Estimates for ideal, clean interfaces

{"formula": "NiAl(110)/Co2B(211) interface", "xc": "ML-estimated r2SCAN+rVV10", "work of separation (WoS) [J m⁻²]": 4.1}
{"formula": "SnO2(100)/Er2O2Se(0001) interface", "xc": "ML-estimated r2SCAN+rVV10", "work of separation (WoS) [J m⁻²]": 1.5}
{"formula": "Ru2B3(10-11)/HfH2(101) interface", "xc": "ML-estimated r2SCAN+rVV10", "work of separation (WoS) [J m⁻²]": 3.7}
{"formula": "TaAs(001)/KI(100) interface", "xc": "ML-estimated r2SCAN+rVV10", "remark": "this method failed a lab check: work of separation", "work of separation (WoS) [J m⁻²]": 0}
{"formula": "YSi(111)/Y2GeO5(20-1) interface", "xc": "ML-estimated r2SCAN+rVV10", "remark": "this method failed a lab check: work of separation", "work of separation (WoS) [J m⁻²]": 1.4}
{"formula": "rhombohedral LaAlO3(11-20)/Lu2WO6(001) interface", "xc": "ML-estimated r2SCAN+rVV10", "work of separation (WoS) [J m⁻²]": 2.3}
{"formula": "ErMg(110)/ZrPtGe(001) interface", "xc": "ML-estimated r2SCAN+rVV10", "work of separation (WoS) [J m⁻²]": 3.3}
{"formula": "Ti6Ge5(011)/RbTbS2(10-14) interface", "xc": "ML-estimated r2SCAN+rVV10", "remark": "this method failed a lab check: work of separation", "work of separation (WoS) [J m⁻²]": 1.3}